## InxAl1−xSb (x = 0.25)/ZnTe heterojunction grown on GaSb(110)
ML-HSE06 + spin-orbit coupling results
remark: this method failed a lab check
VBM of In0.25Al0.75Sb relative to ZnTe: 0.65 eV

## In0.4375Ga0.5625P0.5625Sb0.4375/InxAl1−xP (x = 0.6875) heterojunction grown on GaAs(001)
ML-HSE06 + spin-orbit coupling results
remark: this method failed a lab check
VBM of In0.4375Ga0.5625P0.5625Sb0.4375 relative to In0.6875Al0.3125P: 1.07 eV

## Al0.625Ga0.375As0.125Sb0.875/HgxMg1−xS (x = 0.125) heterojunction grown on Ge(110)
ML-HSE06 + spin-orbit coupling results
remark: this method failed a lab check
VBM of Al0.625Ga0.375As0.125Sb0.875 relative to Hg0.125Mg0.875S: 2.54 eV

## AlxGa1−xAs (x = 0.0625)/In0.1875Al0.8125As0.9375Sb0.0625 heterojunction grown on Hg0.0625Zn0.9375Se(001)
ML-HSE06 + spin-orbit coupling results
remark: this method failed a lab check
VBM of Al0.0625Ga0.9375As relative to In0.1875Al0.8125As0.9375Sb0.0625: 0.21 eV

## In0.25Ga0.75N/In0.0625Ga0.9375N on GaN(0001)
ML-HSE06 + spin-orbit coupling results
remark: this method failed a lab check
VBM of In0.25Ga0.75N relative to In0.0625Ga0.9375N: 0.22 eV

## In0.875Ga0.125As/In0.875Al0.125P on InP(001)
ML-HSE06 + spin-orbit coupling results
remark: this method failed a lab check
VBM of In0.875Ga0.125As relative to In0.875Al0.125P: 0.58 eV

## In0.25Al0.3125Ga0.4375As0.6875Sb0.3125/AlxGa1−xSb (x = 0.5) heterojunction grown on InP(001)
ML-HSE06 + spin-orbit coupling results
remark: this method failed a lab check
VBM of In0.25Al0.3125Ga0.4375As0.6875Sb0.3125 relative to Al0.5Ga0.5Sb: -0.48 eV

## In0.75Ga0.25As0.5P0.5/Al0.4375Ga0.5625As0.1875Sb0.8125 heterojunction grown on InP(001)
ML-HSE06 + spin-orbit coupling results
remark: this method failed a lab check
VBM of In0.75Ga0.25As0.5P0.5 relative to Al0.4375Ga0.5625As0.1875Sb0.8125: -0.71 eV

## GaN/In0.3125Al0.1875Ga0.5N heterojunction grown on ZnO(10−10)
ML-HSE06 + spin-orbit coupling results
remark: this method failed a lab check
VBM of GaN relative to In0.3125Al0.1875Ga0.5N: -0.10 eV

## Si0.625Ge0.25Sn0.125/Si1−xGex (x = 0.53125) heterojunction grown on Si0.75Ge0.25(001)
ML-HSE06 + spin-orbit coupling results
remark: this method failed a lab check
VBM of Si0.625Ge0.25Sn0.125 relative to Si0.46875Ge0.53125: 0.14 eV

## InxGa1−xAs (x = 0.125)/Al0.1875Ga0.8125As0.9375Sb0.0625 heterojunction grown on AlAs0.5Sb0.5(001)
ML-HSE06 + spin-orbit coupling results
remark: this method failed a lab check
VBM of In0.125Ga0.875As relative to Al0.1875Ga0.8125As0.9375Sb0.0625: 0.02 eV

## In0.3125Ga0.6875As0.75Sb0.25/Al0.375Ga0.625As0.625Sb0.375 heterojunction grown on In0.625Al0.375As(001)
ML-HSE06 + spin-orbit coupling results
remark: this method failed a lab check
VBM of In0.3125Ga0.6875As0.75Sb0.25 relative to Al0.375Ga0.625As0.625Sb0.375: 0.07 eV

## GaAs/MgS0.875Se0.125 on GaAs(001)
ML-HSE06 + spin-orbit coupling results
remark: this method failed a lab check
VBM of GaAs relative to MgS0.875Se0.125: 2.36 eV

## AlAs1−xPx (x = 0.8125)/AlxGa1−xP (x = 0.875) heterojunction grown on In0.3125Al0.6875P(001)
ML-HSE06 + spin-orbit coupling results
remark: this method failed a lab check
VBM of AlAs0.1875P0.8125 relative to Al0.875Ga0.125P: 0.01 eV

## GaSb/Al0.8125Ga0.1875P0.25Sb0.75 on InAs0.875P0.125(001)
ML-HSE06 + spin-orbit coupling results
remark: this method failed a lab check
VBM of GaSb relative to Al0.8125Ga0.1875P0.25Sb0.75: 0.51 eV

## GaAs1−xSbx (x = 0.0625)/In0.0625Al0.9375As0.3125P0.6875 heterojunction grown on InP(001)
ML-HSE06 + spin-orbit coupling results
remark: this method failed a lab check
VBM of GaAs0.9375Sb0.0625 relative to In0.0625Al0.9375As0.3125P0.6875: 0.72 eV